Estimates from a network trained on simulations for known or invented materials (not simulated directly):

Tl(0001) on Sr-ended SrZrO3(010) (orthorhombic perovskite structure)
functional: ML-r2SCAN+rVV10
remark: this method failed a lab check
work of separation (WoS): 0.56 J m⁻²

Al(111) on LaScO3(001) (orthorhombic perovskite structure)
functional: ML-r2SCAN+rVV10
remark: this method failed a lab check
work of separation (WoS): 1.31 J m⁻²